Wherever a method is named below, the value is a machine-learned estimate of what it would give, not a calculation or measurement. Some random noise has been added.

The separation energy per unit area (after relaxation, impurity kept on the side that minimizes the energy) obtained with estimated DFT-r2SCAN for the Mo (110)/A-type sesquioxide-type La₂O₃ (0001) junction incorporating 6.5 atoms of N per square nanometre (remark: not checked against measurements) is 1.14 J m⁻².
If you need the bulk-to-interface transfer energy (dopant energy at the best interface site minus that in the semiconductor) for substitutional C at the interface that Si (111) forms with TiC (remark: an idealized interface), estimated DFT-r2SCAN gives -1.3 eV.
For the incremental binding energy (separate cluster and interstitial minus the combined complex, all neutral) for the complex formed when the Ru_i defect joins a dopant-vacancy complex of composition S4V in Si, the estimated DFT-HSE06 value is 1.4 eV.
The table lists the estimated r²SCAN+rVV10 separation energy per unit area (after relaxation, impurity kept on the side that minimizes the energy) for Os (0001) bonded to wurtzite-type BeO (112̄0) with 6.2 atoms of P per square nanometre in between (remark: this method failed a lab check: a work of adhesion's change between two substrates) as 0.28 J m⁻².
The value we adopt for the estimated DFT-HSE06 incremental binding energy (separate cluster and interstitial minus the combined complex, all neutral) of one Au atom in an interstitial position held at the vacancy-centred BiV cluster in α-Ge is 4.05 eV.
Here the Eb (positive if bound) for neutral pair from neutral constituents for a pair made of an interstitial Ag atom and an interstitial Al atom (Agᵢ–Alᵢ) in anatase (TiO₂) is given by estimated DFT-HSE06 as about 0.33 eV.
We report the estimated DFT-HSE06 binding energy (positive if they attract) (between neutral defects) for the Zn_{i}-Na_{i} associate in zinc-blende SiGe (compositionally ordered alloy) as 1.0 eV.
For the NiAl (110)/rhenium diboride-type ReB₂ (101̄0) interface after the addition of 8.1e14 F atoms per square centimetre (remark: this method has passed no lab check, and failed one on pairs that react), the relaxed work of adhesion expected from estimated r²SCAN+rVV10 is about 0.85 J m⁻².
The segregation energy (negative when the best interface site is more stable than a site inside the semiconductor) for P at a site normally held by Ge in the interfacial region of Ir/Ge (001) (remark: an idealized interface), according to estimated DFT-r2SCAN, is about -1.03 eV.
For a system consisting of rock salt-type BaO (001) coated with Na (110), with C at 0.90 monolayer coverage at the boundary (remark: this method failed a lab check: a work of adhesion's change between two substrates), the estimated r²SCAN+rVV10 relaxed work of separation (impurity left on the energetically preferred surface) is 0.4 J m⁻².
For an interface between a-Ta₀.₇La₀.₃O₂.₂ and Si (001) containing substitutional Al (remark: an idealized interface; a learned potential made the glass), estimated DFT-r2SCAN gives the segregation energy (dopant energy at the best interface site minus that inside the semiconductor) as about -0.9 eV.
As for a Bi-for-O substitution complexed with a Ru-for-Si substitution in ZrSiO4 (No. 141), the association energy (neutral defects, positive if bound) with estimated DFT-HSE06 comes out at 3.8 eV.
System: a film of Sb (0001) on fluorite-type CoSi₂ (111) with 1.3e15 atoms/cm² of Mn at the interface (remark: this method has passed no lab check, and failed one on pairs that react); functional: estimated r²SCAN+rVV10; relaxed work of adhesion: 2.93 J m⁻².
